Estimated by a model fitted to DFT

diamond-cubic Ge, Si on Ge's site next to interstitial Co; ML-estimated HSE06; complex binding energy for total charge +1 0.04 eV